InSe(0001) [P-6m2] contacted by MoO<sub>2</sub>(100) [P4<sub>2</sub>/mnm] / ML-r²SCAN+rVV10 with HSE06 band edges (remark: this method failed a lab check) / hole barrier -0.1 eV